## AlGaN (Al fraction 0.6875)/InAlN (In fraction 0.125) interface, coherently strained to (0001)-oriented ZnO
ML-HSE06 + spin-orbit coupling results
remark: this method failed a lab check
hole barrier from the first layer into the second layer: 0.10 eV

## In0.375Al0.1875Ga0.4375As/GaP interface, coherently strained to (001)-oriented AlP
ML-HSE06 + spin-orbit coupling results
remark: this method failed a lab check
hole barrier from the first layer into the second layer: 0.71 eV

## GaAs/Si0.1875Ge0.8125 on GaAs(110)
ML-HSE06 + spin-orbit coupling results
remark: this method failed a lab check
hole barrier from the first layer into the second layer: -0.46 eV

## InAlP (In fraction 0.875)/InAlAs (In fraction 0.6875) interface, coherently strained to (110)-oriented In0.1875Al0.1875Ga0.625As
ML-HSE06 + spin-orbit coupling results
remark: this method failed a lab check
hole barrier from the first layer into the second layer: -0.49 eV

## GaAs/Si0.4375Ge0.5625 on InSb(001)
ML-HSE06 + spin-orbit coupling results
remark: this method failed a lab check
hole barrier from the first layer into the second layer: -0.19 eV

## GaAsSb (Sb fraction 0.375)/Hg0.6875Cd0.3125S0.8125Te0.1875 interface, coherently strained to (001)-oriented InP
ML-HSE06 + spin-orbit coupling results
remark: this method failed a lab check
hole barrier from the first layer into the second layer: 0.66 eV

## In0.75Al0.25Sb/In0.625Al0.375Sb on In0.5Ga0.5Sb(001)
ML-HSE06 + spin-orbit coupling results
remark: this method failed a lab check
hole barrier from the first layer into the second layer: 0.09 eV

## GaAsSb (Sb fraction 0.375)/In0.4375Al0.125Ga0.4375As interface, coherently strained to (001)-oriented GaAs0.75Sb0.25
ML-HSE06 + spin-orbit coupling results
remark: this method failed a lab check
hole barrier from the first layer into the second layer: 0.42 eV

## Ge/Sn0.25Ge0.75 on In0.125Ga0.875As(001)
ML-HSE06 + spin-orbit coupling results
remark: this method failed a lab check
hole barrier from the first layer into the second layer: -0.17 eV

## GaAs0.6875P0.3125/In0.0625Al0.375Ga0.5625As0.125P0.875 on GaAs(001)
ML-HSE06 + spin-orbit coupling results
remark: this method failed a lab check
hole barrier from the first layer into the second layer: 0.40 eV

## SiGe (Ge fraction 0.71875)/SiSn (Sn fraction 0.0625) interface, coherently strained to (110)-oriented In0.125Ga0.875As
ML-HSE06 + spin-orbit coupling results
remark: this method failed a lab check
hole barrier from the first layer into the second layer: 0.32 eV

## GaAs0.125P0.875/In0.4375Ga0.5625As0.8125P0.1875 on Si0.75Ge0.25(001)
ML-HSE06 + spin-orbit coupling results
remark: this method failed a lab check
hole barrier from the first layer into the second layer: -0.53 eV